According to ML-HSE06, Mo replacing vanadium in BiVO4 (space group I4_1/amd, no. 141) (remark: further charges may be stable) has a (1+/0) defect level above the top of the valence band of 3.1 eV.